Output of a DFT surrogate for known or invented materials (not calculations):

NiRh₂Pt in P4/mmm by ML-r²SCAN -> longitudinal sound velocity 5.40 km s⁻¹
Al2CrAsO6 in R3 by ML-r2SCAN+U -> longitudinal sound velocity 8.90 km s⁻¹
SrNbPO₆ in P1̄ by ML-r²SCAN -> longitudinal sound velocity 5.70 km s⁻¹
Al₃Tl₈Co₃Te₁₉ in Cmc2₁ by ML-r2SCAN+rVV10 -> longitudinal sound velocity 2.61 km s⁻¹
Cu2CaS2 in R-3m by ML-r²SCAN -> longitudinal sound velocity 5.52 km s⁻¹
MgIr₄Pt₆ in I4̄2m by ML-r²SCAN -> longitudinal sound velocity 4.60 km s⁻¹
Ba₂Sr₂InAsIr₂O₁₁ in P2₁/m by ML-r2SCAN+rVV10 -> longitudinal sound velocity 5.16 km s⁻¹
Ni2RhIrGa2 in P4mm by ML-r²SCAN -> longitudinal sound velocity 5.20 km s⁻¹
Sr₈CuAgPd₂ in P2/m by ML-r²SCAN -> longitudinal sound velocity 3.01 km s⁻¹
Ca₃Cu₃Mg in C2/m by ML-r²SCAN -> longitudinal sound velocity 4.31 km s⁻¹
Li4OS3 in Pm-3m by ML-r²SCAN -> longitudinal sound velocity 6.85 km s⁻¹
In2PtSn in P63/mmc by ML-r²SCAN -> longitudinal sound velocity 3.47 km s⁻¹
V₅Rh₄Ir in P4/mmm by ML-r²SCAN -> longitudinal sound velocity 6.02 km s⁻¹
Sr₄CaMo₃O₁₂ in P1 by ML-r2SCAN+U -> longitudinal sound velocity 6.61 km s⁻¹
TaNb₂W₅ in I4/mmm by ML-r²SCAN -> longitudinal sound velocity 5.04 km s⁻¹
LaY6Te12Ir6 in Fd-3m by ML-r²SCAN -> longitudinal sound velocity 3.91 km s⁻¹